# Output of a DFT surrogate for materials that may not exist (not simulated directly)

With ML-r2SCAN+rVV10 with HSE06 band edges, we obtain for Pnnm RuSb2(010) on Cm AlGa3N4(010) [wurtzite (11-20)] a valence-band edge of RuSb$_2$ above that of AlGa$_3$N$_4$ of 1.60 eV.